Surrogate-model predictions

## monoclinic Nb2O5 (100)/rhombohedral ZnPdF6 (0001) stack
ML-predicted r2SCAN+rVV10 results
ideal work of separation: 0.44 J/m²

## interface between Ti (0001) and HfGeO4 (001) (scheelite structure)
ML-predicted r2SCAN+rVV10 results
remark: this method failed a lab check: a work of adhesion's change between two substrates
ideal work of separation: 4.24 J/m²

## interface between In (101) and CoSi (110) (FeSi structure)
ML-predicted r2SCAN+rVV10 results
remark: this method has passed no lab check, and failed one on pairs that react
ideal work of separation: 1.6 J/m²

## interface between CuAu (101) and WB (112) (α-MoB structure)
ML-predicted r2SCAN+rVV10 results
remark: this method has passed no lab check, and failed one on pairs that react
ideal work of separation: 3 J/m²

## R-3 Ba2BiSbO6(10-14) on Imma Zn2SnO4(010) [spinel (110)]
ML-predicted r2SCAN+rVV10 results
ideal work of separation: 1.64 J/m²

## rhombohedral Pd20Te7 (11-20)/hexagonal Tc (0001) stack
ML-predicted r2SCAN+rVV10 results
ideal work of separation: 3.58 J/m²

## R-3m RbHoS2(10-14) on Fddd RuAl2(001)
ML-predicted r2SCAN+rVV10 results
ideal work of separation: 1.01 J/m²

## cubic BaMoO3 (110)/tetragonal Ta5Ge3 (110) stack
ML-predicted r2SCAN+rVV10 results
ideal work of separation: 2.63 J/m²

## hexagonal MoC (10-10)/orthorhombic Sr3Sn2O7 (100) stack
ML-predicted r2SCAN+rVV10 results
remark: this method failed a lab check: work of separation
ideal work of separation: 0.68 J/m²

## P-Ti3AlC (100)/hexagonal Co (10-10) stack
ML-predicted r2SCAN+rVV10 results
ideal work of separation: 4.03 J/m²

## tetragonal Cu2S (100)/tetragonal ZnSnP2 (110) stack
ML-predicted r2SCAN+rVV10 results
ideal work of separation: 0.91 J/m²

## P6/mmm YB2(11-20) on F-43m CdS(100)
ML-predicted r2SCAN+rVV10 results
remark: this method failed a lab check: work of separation
ideal work of separation: 1.86 J/m²

## cubic RhSi (110)/orthorhombic AlTaO4 (010) stack
ML-predicted r2SCAN+rVV10 results
remark: this method failed a lab check: work of separation
ideal work of separation: 1.12 J/m²

## trigonal SrMg2As2 (10-11)/tetragonal TlInSe2 (100) stack
ML-predicted r2SCAN+rVV10 results
ideal work of separation: 0.35 J/m²

## cubic HfB12 (110)/orthorhombic CaTiO3 (001) stack
ML-predicted r2SCAN+rVV10 results
remark: this method failed a lab check: work of separation
ideal work of separation: 2.5 J/m²

## monoclinic ZrTe3 (001)/orthorhombic BaB2Se6 (001) stack
ML-predicted r2SCAN+rVV10 results
remark: this method failed a lab check: work of separation
ideal work of separation: 0.27 J/m²

## face-centered cubic Rh (111)/rhombohedral KHoS2 (10-14) stack
ML-predicted r2SCAN+rVV10 results
remark: this method failed a lab check: work of separation
ideal work of separation: 1.68 J/m²

## P63/mmc Co(0001) on C2/m CuAl(10-1)
ML-predicted r2SCAN+rVV10 results
ideal work of separation: 3.28 J/m²

## interface between Sr (001) and B-terminated MgB2 (0001) (aluminium diboride structure)
ML-predicted r2SCAN+rVV10 results
remark: this method has passed no lab check, and failed one on pairs that react
ideal work of separation: 2.74 J/m²

## interface between Fe (110) and Cu2O (111) (cuprite structure)
ML-predicted r2SCAN+rVV10 results
remark: this method failed a lab check: a work of adhesion's change between two substrates
ideal work of separation: 2.68 J/m²

## tetragonal ZrSiS (001)/pyrochlore Gd2Ti2O7 (100) stack
ML-predicted r2SCAN+rVV10 results
remark: this method failed a lab check: work of separation
ideal work of separation: 1.12 J/m²

## I4/mmm Hf3Te2(001) on P-3m1 Sb2Te(0001)
ML-predicted r2SCAN+rVV10 results
ideal work of separation: 0.33 J/m²

## Fm-3m Pd(100) on P4/mmm TiAl(101)
ML-predicted r2SCAN+rVV10 results
ideal work of separation: 4.82 J/m²

## trigonal BeF2 (10-11)/cubic K2Pt (110) stack
ML-predicted r2SCAN+rVV10 results
ideal work of separation: 0.85 J/m²